* NaGdO₂ [R3̄m, rhombohedral]: ML-r²SCAN average LTC at 300 K excluding isotope scattering, from r2SCAN Boltzmann transport calculations 6.6 W/m-K
* Ca6Bi2S9 [P-3m1]: ML-r2SCAN+rVV10 average LTC at 300 K excluding isotope scattering, from r2SCAN Boltzmann transport calculations 3.4 W/m-K
* In₂GeS [P2₁, monoclinic]: ML-r²SCAN average LTC at 300 K excluding isotope scattering, from r2SCAN Boltzmann transport calculations 5.2 W/m-K
* CuCd2AlSe4 [I-42m], at 300 K: ML-r2SCAN+rVV10 kL (no isotope scattering) 3.5 W/m-K
* Hf₆Li₂O₁₃ [C2/m, monoclinic]: ML-r²SCAN average LTC at 300 K excluding isotope scattering, from r2SCAN Boltzmann transport calculations 5.1 W/m-K
* CdLi₂GeS₄ [I4̄2m, tetragonal], absolute temperature 300 K: ML-r²SCAN kL (no isotope scattering) 6.8 W/m-K
* LuScO3 [R3c]: ML-r2SCAN+rVV10 average LTC at 300 K excluding isotope scattering, from r2SCAN Boltzmann transport calculations 11.4 W/m-K
* GaAl₃Ra₂F₁₆ [C2, monoclinic]: ML-r²SCAN average LTC at 300 K excluding isotope scattering, from r2SCAN Boltzmann transport calculations 1.68 W/m-K
* SnP [C2/m], temperature: 300: ML-r2SCAN+rVV10 average LTC at 300 K excluding isotope scattering, from r2SCAN Boltzmann transport calculations 14.0 W/m-K
* Ta₃AlN₆ [P3₁, trigonal]: ML-r²SCAN average LTC at 300 K excluding isotope scattering, from r2SCAN Boltzmann transport calculations 6.7 W/m-K
* MoVSbO6 [Pbcn], at 300 K: ML-r2SCAN+U kL (no isotope scattering) 3.7 W/m-K
* Ag₂Ba₂SbP [P6̄m2, hexagonal], absolute temperature 300 K: ML-r2SCAN+rVV10 kL (no isotope scattering) 2.12 W/m-K
* SnZn₂SiAs₄ [I4̄, tetragonal], absolute temperature 300 K: ML-r²SCAN kL (no isotope scattering) 16.0 W/m-K
* PtVF₇ [P2₁/c, monoclinic]: ML-r²SCAN average LTC at 300 K excluding isotope scattering, from r2SCAN Boltzmann transport calculations 2.79 W/m-K
* AlIn3Ag4Te4S4 [I212121]: ML-r2SCAN+rVV10 average LTC at 300 K excluding isotope scattering, from r2SCAN Boltzmann transport calculations 0.43 W/m-K
* Sr2EuTaO6 [R-3], at 300 K: ML-r²SCAN kL (no isotope scattering) 1.83 W/m-K
* Li₅U₂GeRh₄Se₂S₁₂ [P2₁/c, monoclinic], absolute temperature 300 K: ML-r²SCAN kL (no isotope scattering) 2.43 W/m-K
* SnCaTe₂ [P2₁/c, monoclinic], absolute temperature 300 K: ML-r2SCAN+rVV10 kL (no isotope scattering) 1.36 W/m-K
* TmNaTe₂ [R3̄m, rhombohedral]: ML-r²SCAN average LTC at 300 K excluding isotope scattering, from r2SCAN Boltzmann transport calculations 2.45 W/m-K
* ordered In₀.₅Ga₁.₅S₃ [C222₁, orthorhombic], absolute temperature 300 K: ML-r2SCAN+rVV10 kL (no isotope scattering) 4.8 W/m-K
* Ga₄Al₂Ca₃As₆O₂₁ [R32, rhombohedral], absolute temperature 300 K: ML-r²SCAN kL (no isotope scattering) 2.33 W/m-K
* strontium nitride (Sr₃N₂) [P6₃/mmc, hexagonal], temperature: 300: ML-r²SCAN average LTC at 300 K excluding isotope scattering, from r2SCAN Boltzmann transport calculations 2.89 W/m-K
* Ca3MgSe4 [Cmmm]: ML-r²SCAN average LTC at 300 K excluding isotope scattering, from r2SCAN Boltzmann transport calculations 5.6 W/m-K
* La4Tl4Te4Se3S [F-43m], at 300 K: ML-r²SCAN kL (no isotope scattering) 0.53 W/m-K